| crystal | theory | remark | Young's modulus of elasticity [GPa] |
|---|---|---|---|
| amorphous Si76La15Nb9 oxide | ML-r2SCAN+rVV10 | a learned potential made the glass | 62 |
| amorphous Ti32Se28S40 | ML-r2SCAN+rVV10 | a learned potential made the glass | 45 |
| a-IGZO (Zn:In:Ga = 52:39:9) | ML-r2SCAN+rVV10 | a learned potential made the glass | 100 |
| a-Se-Sb-Te (23 at.% Sb and 14 at.% Te, balance Se) | ML-r2SCAN+rVV10 | a learned potential made the glass | 19 |
| amorphous tin zinc boron oxide (Sn0.52Zn0.31B0.17O1.605) | ML-r2SCAN+rVV10 | a learned potential made the glass | 111 |
| amorphous Cu51Si31Ta11B7 oxynitride with 30% N | ML-r2SCAN+rVV10 | a learned potential made the glass | 90 |
| amorphous silicon lanthanum magnesium oxide (Si0.54La0.25Mg0.21O1.665) | ML-r2SCAN+rVV10 | a learned potential made the glass | 81 |
| a-Si-Ge-Se (34 at.% Ge and 32 at.% Se, balance Si) | ML-r2SCAN+rVV10 | a learned potential made the glass | 57 |
| Fe-B-Zr amorphous alloy (9 at.% B and 6 at.% Zr, balance Fe) | ML-r2SCAN meta-GGA | a learned potential made the glass; the modulus is about 15% above a fully relaxed glass's | 143 |
| a-Te-As-Nb (23 at.% As and 22 at.% Nb, balance Te) | ML-r2SCAN+rVV10 | a learned potential made the glass | 28 |
| Co-W-Mo amorphous alloy (11 at.% W and 7 at.% Mo, balance Co) | ML-r2SCAN meta-GGA | a learned potential made the glass; the modulus is about 15% above a fully relaxed glass's | 174 |
| amorphous silicon zinc zirconium oxide (Si0.45Zn0.41Zr0.14O1.59) | ML-r2SCAN+rVV10 | a learned potential made the glass | 82 |
| amorphous Te71Al29 oxide | ML-r2SCAN+rVV10 | a learned potential made the glass | 52 |
| amorphous magnesia | ML-r2SCAN+rVV10 | a learned potential made the glass | 125 |
| a-SiN0.299 (2.442 g/cm3) | ML-r2SCAN+rVV10 | a learned potential made the glass | 137 |
| amorphous Co42B41Ti17 | ML-r2SCAN meta-GGA | a learned potential made the glass; the modulus is about 15% above a fully relaxed glass's | 230 |
| Fe-B-Ga amorphous alloy (25 at.% B and 6 at.% Ga, balance Fe) | ML-r2SCAN meta-GGA | a learned potential made the glass; the modulus is about 15% above a fully relaxed glass's | 179 |
| In-Sb-Si amorphous alloy (14 at.% Sb and 7 at.% Si, balance In) | ML-r2SCAN+rVV10 | a learned potential made the glass | 39 |
| amorphous magnesium zirconium oxide (Mg0.55Zr0.45O1.45) | ML-r2SCAN+rVV10 | a learned potential made the glass | 134 |
| amorphous titanium silicon tantalum oxide (Ti0.45Si0.4Ta0.15O2.075) | ML-r2SCAN+rVV10 | a learned potential made the glass | 79 |
| amorphous tungsten zirconium germanium oxide (W0.63Zr0.31Ge0.06O2.63) | ML-r2SCAN+rVV10 | a learned potential made the glass | 49 |
| Fe-Co-B amorphous alloy (35 at.% Co and 27 at.% B, balance Fe) | ML-r2SCAN meta-GGA | a learned potential made the glass; the modulus is about 15% above a fully relaxed glass's | 197 |
| a-Se-Ge-Te-S (27 at.% Ge, 23 at.% Te and 10 at.% S, balance Se) | ML-r2SCAN+rVV10 | a learned potential made the glass | 16 |
| amorphous Si40La38Al22 oxide | ML-r2SCAN+rVV10 | a learned potential made the glass | 81 |
| amorphous Si59Sr30Ho11 oxynitride with 49% N | ML-r2SCAN+rVV10 | a learned potential made the glass | 102 |
| amorphous tantalum gallium titanium zinc oxide (Ta0.58Ga0.16Ti0.15Zn0.11O2.1) | ML-r2SCAN+rVV10 | a learned potential made the glass | 95 |
| a-AlGeLaON (17.7 at.% Al, 12.2 at.% Ge, 9.4 at.% La, 52.2 at.% O and 8.5 at.% N) | ML-r2SCAN+rVV10 | a learned potential made the glass | 103 |
| amorphous Al40Hf38La15Mo7 oxide | ML-r2SCAN+rVV10 | a learned potential made the glass | 124 |
| Mo-Al-C amorphous alloy (19 at.% Al and 9 at.% C, balance Mo) | ML-r2SCAN meta-GGA | a learned potential made the glass; the modulus is about 15% above a fully relaxed glass's | 181 |
| Fe-Nb-P amorphous alloy (25 at.% Nb and 15 at.% P, balance Fe) | ML-r2SCAN meta-GGA | a learned potential made the glass; the modulus is about 15% above a fully relaxed glass's | 150 |
| a-Ge-Te-O (cation ratio Ge:Te = 55:45) | ML-r2SCAN+rVV10 | a learned potential made the glass | 51 |
| a-La-N (18 at.% N, balance La, 1.872 g/cm3) | ML-r2SCAN+rVV10 | a learned potential made the glass | 33 |